Q: What does ML-r²SCAN give for Ba6Ga3Si4W2N15 (space group P2, monoclinic)?
A: The bulk modulus K is 114 GPa.

Task: estimate the ML-PBEsol result for LiPd2As (space group Fm-3m).
Answer: bulk modulus K 128 GPa

Task: estimate the ML-r²SCAN result for ZnGeSe2Cl2 (space group P-1, triclinic).
Answer: bulk modulus K 11.6 GPa

Task: estimate the ML-r²SCAN result for Zr3AgO (space group Pm-3m, cubic).
Answer: bulk modulus K 147 GPa